# ML estimates for possibly hypothetical materials

## Ga0.9375In0.0625Sb–In0.3125Ga0.6875As0.4375Sb0.5625 heterointerface on a (110) InAs substrate
ML-HSE06 with spin–orbit coupling results
remark: this method failed a lab check
valence band offset of In0.0625Ga0.9375Sb with respect to In0.3125Ga0.6875As0.4375Sb0.5625: 0.24 eV

## hexagonal K1 S2 V1 [P63/mmc]
ML-DFT (r2SCAN) results
low-frequency dielectric constant: 13.5